ErORu2 (1 1 1) (space group No. 123) was studied in ML-r2SCAN, where its WF equals 3.91 eV.

Within ML-r2SCAN, W23HfN48 (0 1 0) (space group No. 21) is found to have a WF of 5.32 eV.

RuCo2NdB2 (0 1 0) (space group No. 65) was studied in ML-r2SCAN, where its WF equals 2.73 eV.

The (10-10) surface of Ti6InSb2 (space group P-62m) was studied in ML-r2SCAN, where its WF equals 4.11 eV.